Fe2Bi4O9 (Pc, monoclinic) by ML-r2SCAN+U -> mean electron mass 2.27 electron masses
CrMnMgS4 (C2/c, monoclinic) by ML-r2SCAN -> mean electron mass 0.83 electron masses
AgBa2F8 (Immm, orthorhombic) by ML-r2SCAN -> mean electron mass 8.6 electron masses
BiAl2Ra18Sb6As3 (P21/c, monoclinic) by ML-r2SCAN+rVV10 -> mean electron mass 0.41 electron masses
C19H15V3O2 (P-1, triclinic) by ML-r2SCAN+rVV10 -> mean electron mass 14.3 electron masses
NaY(CO3)2 (C2/c) by ML-r2SCAN -> mean electron mass 1.50 electron masses
C8H10Cl2N6Pb (C2/c, monoclinic) by ML-r2SCAN+rVV10 -> mean electron mass 4.0 electron masses
AgHg2GaS4 (Cm) by ML-HSE06 with spin-orbit coupling where it matters, over all directions -> mean electron mass 0.122 electron masses